Estimated by a model fitted to DFT

Cmcm HfSi2(021) on P63/mmc Sr(10-10) by surrogate r2SCAN+rVV10 -> ideal work of separation (W_sep) 1.96 J/m2
I4/mmm CaO2(001) on P21/c TaON(100) by surrogate r2SCAN+rVV10 -> ideal work of separation (W_sep) 1 J/m2
Pmmn RuB2(110) on Cmcm ScGe(111) by surrogate r2SCAN+rVV10 -> ideal work of separation (W_sep) 2.61 J/m2
ThS2(011)/TeO2(100) by surrogate r2SCAN+rVV10 -> ideal work of separation (W_sep) 1.07 J/m2
La(111) on Al-ended Ta2AlC(0001) (211 MAX structure) by surrogate r2SCAN+rVV10 (remark: this method has passed no lab check, and failed one on pairs that react) -> separation work 2.54 J/m2
V2GaC(0001)/Ni2In3(10-10) by surrogate r2SCAN+rVV10 -> ideal work of separation (W_sep) 3.85 J/m2
TaSb2(001)/Ba3SiO5(110) by surrogate r2SCAN+rVV10 (remark: this method failed a lab check: work of separation) -> ideal work of separation (W_sep) 1.89 J/m2
Im-3m Na(100) on P-3m1 CaMg2As2(10-11) by surrogate r2SCAN+rVV10 (remark: this method failed a lab check: work of separation) -> ideal work of separation (W_sep) 0.51 J/m2
Pm-3m LaMg(110) on Fm-3m CaF2(110) by surrogate r2SCAN+rVV10 (remark: this method failed a lab check: work of separation) -> ideal work of separation (W_sep) 1.23 J/m2
Fm-3m LaSe(100) on P41212 SiO2(001) by surrogate r2SCAN+rVV10 (remark: this method failed a lab check: work of separation) -> ideal work of separation (W_sep) 1.86 J/m2
P63/mcm Hf5Si3(10-10) on Fm-3m Rh(100) by surrogate r2SCAN+rVV10 -> ideal work of separation (W_sep) 6.05 J/m2
Pm-3n Nb3Pt(110) on P6/mmm TiB2(10-11) by surrogate r2SCAN+rVV10 -> ideal work of separation (W_sep) 4.62 J/m2
TbMg(100)/CuAl(001) by surrogate r2SCAN+rVV10 -> ideal work of separation (W_sep) 2.98 J/m2
Mg(0001)/delafossite-structured PtCoO2(11−20) by surrogate r2SCAN+rVV10 (remark: this method has passed no lab check, and failed one on pairs that react) -> separation work 2.76 J/m2
Ni2In3(10-10)/NbRu(111) by surrogate r2SCAN+rVV10 -> ideal work of separation (W_sep) 3.63 J/m2
K(100)/MgGeN2(010) by surrogate r2SCAN+rVV10 (remark: this method failed a lab check: work of separation) -> ideal work of separation (W_sep) 0.57 J/m2
PdHg(111)/Yb(111) by surrogate r2SCAN+rVV10 -> ideal work of separation (W_sep) 2.83 J/m2
La(001) on BaO(110) (rock salt structure) by surrogate r2SCAN+rVV10 (remark: this method failed a lab check: a work of adhesion's change between two substrates) -> separation work 1.44 J/m2
Cs2TeBr6(100)/CaO(100) by surrogate r2SCAN+rVV10 -> ideal work of separation (W_sep) 0.15 J/m2
Fm-3m Pt(110) on Cmcm CrB(111) by surrogate r2SCAN+rVV10 -> ideal work of separation (W_sep) 4.36 J/m2
RbLaO2(10-14)/Er2O2Se(0001) by surrogate r2SCAN+rVV10 -> ideal work of separation (W_sep) 0.81 J/m2
Pm-3m AuZn(110) on Cmcm FeAl6(100) by surrogate r2SCAN+rVV10 -> ideal work of separation (W_sep) 2.25 J/m2
TiRe(110)/Sr(10-11) by surrogate r2SCAN+rVV10 -> ideal work of separation (W_sep) 2.03 J/m2
Ti5Si4(100)/NaYS2(0001) by surrogate r2SCAN+rVV10 (remark: this method failed a lab check: work of separation) -> ideal work of separation (W_sep) 0.7 J/m2
Th(100)/MgV2O6(001) by surrogate r2SCAN+rVV10 (remark: this method failed a lab check: work of separation) -> ideal work of separation (W_sep) 3 J/m2
La(111) on O-ended PdCoO2(0001) (delafossite structure) by surrogate r2SCAN+rVV10 (remark: this method has passed no lab check, and failed one on pairs that react) -> separation work 5.15 J/m2
P4mm BaTiO3(100) on P-3m1 MgAl2C2(0001) by surrogate r2SCAN+rVV10 -> ideal work of separation (W_sep) 2.21 J/m2
Fm-3m InTe(111) on Pm-3m NbIr3(110) by surrogate r2SCAN+rVV10 -> ideal work of separation (W_sep) 2.85 J/m2
BiFeO3(11-20)/LaRhO3(001) by surrogate r2SCAN+rVV10 -> ideal work of separation (W_sep) 2.74 J/m2
Mo5Ge3(110)/ScAlN2(110) [wurtzite (10-10)] by surrogate r2SCAN+rVV10 (remark: this method failed a lab check: work of separation) -> ideal work of separation (W_sep) 2.24 J/m2
Nb3B2(111)/Ti5Al2C3(0001) by surrogate r2SCAN+rVV10 -> ideal work of separation (W_sep) 4.69 J/m2
YMg(100)/SrWO4(101) by surrogate r2SCAN+rVV10 (remark: this method failed a lab check: work of separation) -> ideal work of separation (W_sep) 1.22 J/m2